These calculated values have been blurred a little, so none is exact.

The approximate r2SCAN+rVV10 with HSE06 band edges number for the valence-band offset (Cu2SiSe3 minus RbCaF3) of Cc Cu2SiSe3(010) on Pm-3m RbCaF3(110) is 5.35 eV.
In approximate r2SCAN+rVV10 with HSE06 band edges, the valence-band offset (CsHgF3 minus AgGaTe2) associated with Pm-3m CsHgF3(110) on I-42d AgGaTe2(101) is about -2.32 eV.
Property: valence-band offset (SrMg2N2 minus BiOI); system: a trigonal SrMg2N2 (10-11)/tetragonal bismuth oxyiodide (001) junction; approximate r2SCAN+rVV10 with HSE06 band edges value: 1.91 eV.
Approximate r2SCAN+rVV10 with HSE06 band edges valence-band offset (MoS2 minus BaTiO3) for a hexagonal molybdenum disulfide (0001)/orthorhombic perovskite barium titanate (100) junction: about 1.5 eV.
With exchange and correlation described by approximate r2SCAN+rVV10 with HSE06 band edges, the valence-band offset (Te minus InGaSb2) for a trigonal tellurium (10-10)/tetragonal InGaSb2 (001) [zincblende (100)] junction is about -0.17 eV.
In approximate r2SCAN+rVV10 with HSE06 band edges, the valence-band offset (Sr2Sn minus MnO2) associated with Pnma Sr2Sn(001) on P42/mnm MnO2(101) is 1.91 eV.
The approximate r2SCAN+rVV10 with HSE06 band edges functional places the valence-band offset (ZnSiO3 minus Si) for a monoclinic zinc metasilicate (100)/cubic silicon (111) junction at -3.0 eV.
The valence-band offset (As2Te3 minus BaTiO3) obtained with approximate r2SCAN+rVV10 with HSE06 band edges for a monoclinic arsenic telluride (100)/orthorhombic perovskite barium titanate (100) junction is about 1.77 eV.
If you need the valence-band offset (HgCdTe2 minus GaN) for a tetragonal HgCdTe2 (001) [zincblende (100)]/cubic gallium nitride (100) junction, approximate r2SCAN+rVV10 with HSE06 band edges gives 1.73 eV.
If approximate r2SCAN+rVV10 with HSE06 band edges is used for a B3 aluminum antimonide (110)/orthorhombic molybdenum trioxide (100) junction, the resulting valence-band offset (AlSb minus MoO3) is about 1.8 eV.
Turning to an ilmenite-type calcium stannate (10-14)/ReO3-type scandium fluoride (110) junction, the approximate r2SCAN+rVV10 with HSE06 band edges valence-band offset (CaSnO3 minus ScF3) amounts to about 2.2 eV.
With approximate r2SCAN+rVV10 with HSE06 band edges, the valence-band offset (PbSe minus Fe2O3) for a cubic lead selenide (111)/rhombohedral ferric oxide (0001) junction is 2.55 eV.
The table lists the approximate r2SCAN+rVV10 with HSE06 band edges valence-band offset (CaSe minus BaZrO3) for a cubic calcium selenide (100)/cubic barium zirconate (100) junction as 2.35 eV.
